Output of a DFT surrogate for possibly hypothetical materials

ML-r²SCAN run on LaIr2Ga9 in I4_1/amd finished: interband imaginary permittivity ε″ at 2 eV = 28.3
ML-r²SCAN run on CaSc7 in Fm-3m finished: interband imaginary permittivity ε″ at 2 eV = 11.9
ML-r²SCAN run on Hf2IrZn in P21/m finished: interband imaginary permittivity ε″ at 2 eV = 20.0
ML-r²SCAN run on Tm3Pt3Ga8 in Immm finished: interband imaginary permittivity ε″ at 2 eV = 26.6
ML-r²SCAN run on Sr2Ni3CuAs4 in P-4m2 finished: interband imaginary permittivity ε″ at 2 eV = 5.83
ML-r²SCAN run on Fe3Ni2Sn4 in P6_3/mmc finished: interband imaginary permittivity ε″ at 2 eV = 18.7
ML-r²SCAN run on Ba2Rh5Sn5 in Amm2 finished: interband imaginary permittivity ε″ at 2 eV = 15.2
ML-r2SCAN+rVV10 run on BaCaAl2Ga2Sb4 in R-3m finished: interband imaginary permittivity ε″ at 2 eV = 9.9